Surrogate-model predictions

bulk 2H-WS2, Sb diffusing interstitially, q=-1
functional: ML-r²SCAN
migration barrier: 1.07 eV

SiC (space group F-43m), Mn migration by the interstitial mechanism, 3C, charge 0
functional: ML-HSE06
migration barrier: 2.41 eV

rutile GeO2, Ba diffusing interstitially, q=+2
functional: surrogate HSE06
migration barrier: 1.19 eV

Si3N4 (space group P63/m), Ge migration by the interstitial mechanism, β-phase, charge +4
functional: surrogate HSE06
migration barrier: 0.43 eV

fluorite-type CoSi2, V_Co-mediated Sb_Co diffusion
functional: estimated r²SCAN
migration barrier: 2.88 eV

GaP (space group F-43m), N migration by the interstitial mechanism, zinc-blende, charge -1
functional: ML-predicted HSE06
migration barrier: 1.58 eV

ZrO2 (space group P42/nmc), Cl migration by the vacancy mechanism, tetragonal, on O's site, paired with a vacancy of O, charge +3
functional: surrogate r²SCAN
migration barrier: 1.4 eV

rock-salt TaC, V_Ta-mediated Sc_Ta diffusion
functional: ML-estimated r²SCAN
migration barrier: 4.94 eV

AlAs, Co diffusing interstitially, q=+1
functional: ML-estimated r²SCAN
migration barrier: 0.64 eV

wurtzite BeO, Sb diffusing interstitially, q=0
functional: ML-HSE06
migration barrier: 1.26 eV

Si, V_Si-mediated Ti_Si diffusion, q=-1
functional: surrogate r²SCAN
migration barrier: 1.87 eV

ordered zinc-blende SiGe, La diffusing interstitially, q=+3
functional: estimated r²SCAN
migration barrier: 1.62 eV

rhombohedral YOF, V_Y-mediated As_Y diffusion, q=-1
functional: surrogate r²SCAN
migration barrier: 3.23 eV

ZnSe (space group F-43m), In migration by the interstitial mechanism, zinc-blende, charge +3
functional: surrogate r²SCAN
migration barrier: 1.28 eV

hexagonal BN, Ru diffusing interstitially, q=+2
functional: ML-r²SCAN
migration barrier: 0.69 eV

AlN, V_N-mediated Cl_N diffusion, q=+1
functional: ML-estimated r²SCAN
migration barrier: 4.91 eV

zircon-type ZrSiO4, Cl diffusing interstitially, q=+3
functional: ML-estimated r²SCAN
migration barrier: 1.07 eV

bulk 2H-WSe2, Ti diffusing interstitially, q=+2
functional: ML-HSE06
migration barrier: 1.51 eV

anatase TiO2, Ge diffusing interstitially, q=+2
functional: ML-r²SCAN
migration barrier: 1.08 eV

Y2O3 (space group Ia-3), Cd migration by the interstitial mechanism, bixbyite, charge +2
functional: estimated HSE06
migration barrier: 1.09 eV

zinc-blende BAs, O diffusing interstitially, q=-2
functional: ML-estimated r²SCAN
migration barrier: 1.78 eV

NiSi2 (space group Fm-3m), Ga migration by the vacancy mechanism, fluorite-type, on Ni's site, paired with a vacancy of Ni
functional: estimated r²SCAN
migration barrier: 3.45 eV

cuprite Cu2O, Cr diffusing interstitially, q=+2
functional: ML-estimated HSE06
migration barrier: 0.54 eV

ordered zinc-blende InGaAs2, Fe diffusing interstitially, q=0
functional: ML-estimated r²SCAN
migration barrier: 0.34 eV

Ge, V_Ge-mediated Ta_Ge diffusion, q=0
functional: estimated r²SCAN
migration barrier: 1.51 eV

ZnTe, B diffusing interstitially, q=0
functional: surrogate r²SCAN
migration barrier: 0.75 eV

GaAs, Ta diffusing interstitially, q=+4
functional: surrogate r²SCAN
migration barrier: 1.93 eV

C54 TiSi2, V_Ti-mediated Ca_Ti diffusion
functional: ML-r²SCAN
migration barrier: 3.62 eV

In2O3 (space group Ia-3), Se migration by the vacancy mechanism, bixbyite, on O's site, paired with a vacancy of O, charge 0
functional: surrogate r²SCAN
migration barrier: 2.87 eV

LiTaO3 (space group R3c), B migration by the interstitial mechanism, rhombohedral, charge -1
functional: surrogate r²SCAN
migration barrier: 1.34 eV

Y3Al5O12 (space group Ia-3d), Ru migration by the interstitial mechanism, garnet, charge +2
functional: ML-r²SCAN
migration barrier: 1.3 eV

monoclinic HfO2, V_Hf-mediated Cd_Hf diffusion, q=-6
functional: surrogate r²SCAN
migration barrier: 2.42 eV